Estimates, from a fitted model

# ML-estimated relative permittivity; ML-estimated band gap [electron volts]
K0.06Na0.94TaO3 is 166, 3.91
Cd2Si is 22.8, 0.51
ErMg4Al3O10 is 10.7, 6.73
CaZr0.43Ti0.57O3 is 100, 3.56
BiAgSe2O8 is 19.8, 2.92
SrIO2N is 7.0, 3.50
In4Cs6O9 is 11.0, 3.22
Mg2Gd3Pr3O14 (R-3m) is 19.6, 4.42
CsLiSi2O5 is 6.2, 7.23
LiBrO3 is 6.6, 5.66
SrYO4N is 13.1, 2.81
Ag3Cs3Br4S is 8.4, 2.68
I2O3 is 8.7, 2.31
RbHfBrO5 is 10.1, 4.67
Ca0.2Ba0.8MnO3 is 28.8, 2.18
Mg0.96Zn0.04Sb2 is 20.9, 0.95